Surrogate-model predictions for possibly hypothetical materials:

ML-r2SCAN+rVV10 run on InN in P63mc, In and N on each other's sites, charge: 0 finished: defect formation energy E_form of a closely spaced antisite pair = 9.13 eV
ML-DFT (r2SCAN) run on YNi₂Te₃ in C2/m, #12, single Ni ↔ Y site swap, charge: 0 finished: defect formation energy E_form of a closely spaced antisite pair = 2.44 eV
ML-DFT (r2SCAN) run on Mo₄W₃V₄ in I4/mmm, #139, single Mo ↔ W site swap, charge: 0 finished: defect formation energy E_form of a closely spaced antisite pair = -0.15 eV
ML-DFT (r2SCAN) run on Sn₃Hf₂ in Cmce, #64, single Sn ↔ Hf site swap, charge: 0 finished: defect formation energy E_form of a closely spaced antisite pair = 2.19 eV
ML-DFT (r2SCAN) run on Ti₇SiN₈ in Fm3̄m, #225, single Ti ↔ Si site swap, charge: 0 finished: defect formation energy E_form of a closely spaced antisite pair = -0.50 eV
ML-DFT (r2SCAN) run on Fe₂₁Ge₂B₆ in Fm3̄m, #225, single Fe ↔ Ge site swap, charge: 0 finished: defect formation energy E_form of a closely spaced antisite pair = 0.39 eV
ML-DFT (r2SCAN) run on Ga2Ir2O7 in Fd-3m, Ga and Ir on each other's sites, charge: 0 finished: defect formation energy E_form of a closely spaced antisite pair = 1.38 eV
ML-DFT (r2SCAN) run on LaZn2Ag2Pt in I4/mmm, La and Ag on each other's sites, charge: 0 finished: defect formation energy E_form of a closely spaced antisite pair = 2.04 eV
ML-DFT (r2SCAN) run on Er2IrMn3 in P63/mmc, Ir and Mn on each other's sites, charge: 0 finished: defect formation energy E_form of a closely spaced antisite pair = 0.70 eV
ML-DFT (r2SCAN) run on Rh₂Ge in Pnma, #62, single Rh ↔ Ge site swap, charge: 0 finished: defect formation energy E_form of a closely spaced antisite pair = 2.21 eV
ML-DFT (r2SCAN) run on K6Gd2YPu3O18 in Fm-3m, Pu and K on each other's sites, charge: 0 finished: defect formation energy E_form of a closely spaced antisite pair = 3.10 eV
ML-DFT (r2SCAN) run on Zn₄Ir₂Pr in I4/mmm, #139, single Ir ↔ Zn site swap, charge: 0 finished: defect formation energy E_form of a closely spaced antisite pair = 0.74 eV
ML-DFT (r2SCAN) run on ZnAu₆Cu₂ in Fmmm, #69, single Zn ↔ Cu site swap, charge: 0 finished: defect formation energy E_form of a closely spaced antisite pair = 0.00 eV
ML-DFT (r2SCAN) run on MoNi2 in P6422, Ni and Mo on each other's sites, charge: 0 finished: defect formation energy E_form of a closely spaced antisite pair = 1.41 eV
ML-DFT (r2SCAN) run on TiLu₂Se₅ in Pnma, #62, single Lu ↔ Ti site swap, charge: 0 finished: defect formation energy E_form of a closely spaced antisite pair = 1.67 eV
ML-DFT (r2SCAN) run on Pt₂Ti in Fd3̄m, #227, single Pt ↔ Ti site swap, charge: 0 finished: defect formation energy E_form of a closely spaced antisite pair = 1.30 eV
ML-DFT (r2SCAN) run on Sn₃FeSi₂ in Pbcn, #60, single Sn ↔ Si site swap, charge: 0 finished: defect formation energy E_form of a closely spaced antisite pair = 0.21 eV
ML-r2SCAN+rVV10 run on WTe2 in P63/mmc, W and Te on each other's sites, charge: 0 finished: defect formation energy E_form of a closely spaced antisite pair = 7.00 eV
ML-DFT (r2SCAN) run on PuYNa₂S₄ in P2/m, #10, single Y ↔ Pu site swap, charge: 0 finished: defect formation energy E_form of a closely spaced antisite pair = 0.06 eV
ML-DFT (r2SCAN) run on IrAsO in P2₁3, #198, single Ir ↔ As site swap, charge: 0 finished: defect formation energy E_form of a closely spaced antisite pair = 4.30 eV
ML-DFT (r2SCAN) run on Sr₂Co₃ in Pnma, #62, single Co ↔ Sr site swap, charge: 0 finished: defect formation energy E_form of a closely spaced antisite pair = 3.05 eV
ML-r2SCAN+U run on Mn₂Gd₂O₇ in I4₁/a, #88, single Gd ↔ Mn site swap, charge: 0 finished: defect formation energy E_form of a closely spaced antisite pair = 3.80 eV
ML-DFT (r2SCAN) run on MnSc3 in Pm-3m, Sc and Mn on each other's sites, charge: 0 finished: defect formation energy E_form of a closely spaced antisite pair = 0.94 eV
ML-DFT (r2SCAN) run on Pd₂AsSe in P6̄m2, #187, single Se ↔ As site swap, charge: 0 finished: defect formation energy E_form of a closely spaced antisite pair = 0.38 eV